# Neural-network predictions for known or invented materials (not first-principles results)

Crystal, Method, Remark, Density [g/cm³]
amorphous Hf41Al34Zr25 oxide, ML-r²SCAN+rVV10, a learned potential made the glass, 6.69